{"formula": "a-Tb0.9Hf0.1O1.55 on a 4H-SiC substrate", "xc": "ML-r2SCAN with hybrid band edges", "remark": "a learned potential made the glass; this method failed a lab check; 4f levels left out", "conduction-band offset (Tb0.9Hf0.1O1.55 minus 4H-SiC) [eV]": -0.15}
{"formula": "amorphous Ba0.8Be0.2S1 on 4H-SiC", "xc": "ML-r2SCAN with hybrid band edges", "remark": "a learned potential made the glass; this method failed a lab check", "conduction-band offset (Ba0.8Be0.2S1 minus 4H-SiC) [eV]": 0.05}
{"formula": "a-Cd0.8Zr0.2O1.2 on a 4H-SiC substrate", "xc": "ML-r2SCAN with hybrid band edges", "remark": "a learned potential made the glass; this method failed a lab check", "conduction-band offset (Cd0.8Zr0.2O1.2 minus 4H-SiC) [eV]": -1.85}
{"formula": "a-Ta2Ti2O7 on an InGaAs2 substrate", "xc": "ML-r2SCAN with hybrid band edges", "remark": "a learned potential made the glass; this method failed a lab check", "conduction-band offset (Ta2Ti2O7 minus InGaAs2) [eV]": 1.72}
{"formula": "a-B0.6Si0.4Te1.03P0.44 on a 4H-SiC substrate", "xc": "ML-r2SCAN with hybrid band edges", "remark": "a learned potential made the glass; this method failed a lab check", "conduction-band offset (B0.6Si0.4Te1.03P0.44 minus 4H-SiC) [eV]": 0.73}
{"formula": "a-GeO2 on a GaAs substrate", "xc": "ML-r2SCAN with hybrid band edges", "remark": "a learned potential made the glass; this method failed a lab check", "conduction-band offset (GeO2 minus GaAs) [eV]": 0.90}
{"formula": "a-Nb0.8Ac0.2O2.3 on a GaN substrate", "xc": "ML-r2SCAN with hybrid band edges", "remark": "a learned potential made the glass; this method failed a lab check", "conduction-band offset (Nb0.8Ac0.2O2.3 minus GaN) [eV]": 1.03}
{"formula": "a-Si0.7Al0.3O1.13N0.48 on a ML MoTe2 substrate", "xc": "ML-r2SCAN with hybrid band edges", "remark": "a learned potential made the glass; this method failed a lab check", "conduction-band offset (Si0.7Al0.3O1.13N0.48 minus MoTe2) [eV]": 1.85}
{"formula": "a-Ca0.9Hf0.1O1.1 on a Si substrate", "xc": "ML-r2SCAN with hybrid band edges", "remark": "a learned potential made the glass; this method failed a lab check", "conduction-band offset (Ca0.9Hf0.1O1.1 minus Si) [eV]": 1.16}
{"formula": "a-Si0.7Ge0.3O2 on a ML MoSe2 substrate", "xc": "ML-r2SCAN with hybrid band edges", "remark": "a learned potential made the glass; this method failed a lab check", "conduction-band offset (Si0.7Ge0.3O2 minus MoSe2) [eV]": 1.80}
{"formula": "amorphous Ti0.6Be0.4O1.37N0.15 on 4H-SiC", "xc": "ML-r2SCAN with hybrid band edges", "remark": "a learned potential made the glass; this method failed a lab check", "conduction-band offset (Ti0.6Be0.4O1.37N0.15 minus 4H-SiC) [eV]": -0.45}
{"formula": "a-Al0.9Sm0.1O0.91N0.39 on a GaN substrate", "xc": "ML-r2SCAN with hybrid band edges", "remark": "a learned potential made the glass; this method failed a lab check; 4f levels left out", "conduction-band offset (Al0.9Sm0.1O0.91N0.39 minus GaN) [eV]": 1.87}
{"formula": "a-HfO1.22N0.52 on a Si substrate", "xc": "ML-r2SCAN with hybrid band edges", "remark": "a learned potential made the glass; this method failed a lab check", "conduction-band offset (Hf1O1.22N0.52 minus Si) [eV]": 1.00}
{"formula": "a-AlN on a ML MoSe2 substrate", "xc": "ML-r2SCAN with hybrid band edges", "remark": "a learned potential made the glass; this method failed a lab check", "conduction-band offset (AlN minus MoSe2) [eV]": 1.19}
{"formula": "a-Si0.9Mg0.1O1.9 on an InSb substrate", "xc": "ML-r2SCAN with hybrid band edges", "remark": "a learned potential made the glass; this method failed a lab check", "conduction-band offset (Si0.9Mg0.1O1.9 minus InSb) [eV]": 4.70}
{"formula": "a-Si0.8Nb0.2O2.1 on a Si substrate", "xc": "ML-r2SCAN with hybrid band edges", "remark": "a learned potential made the glass; this method failed a lab check", "conduction-band offset (Si0.8Nb0.2O2.1 minus Si) [eV]": 1.57}